Surrogate-model predictions

| compound | symmetry | system | functional | remark | result |
|---|---|---|---|---|---|
| wurtzite BeO | P63mc | nearest-neighbor pair of an extra, interstitial iron atom and a fluorine atom at an interstitial site | estimated HSE06 | shallow levels aren't counted | position of the +1/0 level above the VBM 4.43 eV |
| alpha-Al2O3 | R-3c | nearest-neighbour pair of Fe occupying one Al site and a single Te atom replacing O | surrogate HSE06 | shallow levels aren't counted | +2/+1 thermodynamic level (from VBM) 1.61 eV |